However they are worded, all statements below give machine-learned estimates of the named method's results, not calculations or measurements. Some random noise has been added.

Question: For P occupying one Be site and the Sb-on-Be substitution in adjacent positions in the BeO lattice, what is the pair binding strength (energy by which the neutral pair lies below its separate neutral constituents) in ML-predicted HSE06? Answer: about 1.42 eV.
[ML-predicted HSE06] The defect-defect binding energy for a defect pair in zinc-blende InP with substitutional S on the P site next to one Ru atom in an interstitial position (remark: all defects neutral) is about 0.9 eV.
With ML-predicted HSE06, the pair stabilization energy (energy saved by combining two neutral defects into a neutral complex) for a pair of adjacent defects in TiO2 (I41/amd) comprising substitutional F on the O site and the Ta-on-Ti substitution is 0.6 eV.
We consider Ti occupying one Zn site and Ru on the Zn sublattice in adjacent positions in the ZnTe (F-43m) lattice, for which the ML-predicted HSE06 pair stabilization energy (energy saved by combining two neutral defects into a neutral complex) is 1.2 eV.
Based on ML-predicted HSE06, the association energy (energy released on pairing, with all species neutral) for a complex of substitutional C on the O site and S on the O sublattice at nearest-neighbour separation in Y2O3 is estimated at 1.6 eV.
